Estimated by a model fitted to DFT

[ML-predicted r2SCAN+rVV10] I41md NbAs(001) on P-31c Ti6O(10-10): work of separation = 5.4 J/m²
[ML-predicted r2SCAN+rVV10] MgB2(10-10)/InSb(110) (remark: this method failed a lab check: work of separation): work of separation = 1.2 J/m²